Task: estimate the ML-r2SCAN result for Au2B2CuMo4Ti2 (space group C2/m, #12).
Answer: absorptive part of the interband relative permittivity at 0.5 eV 67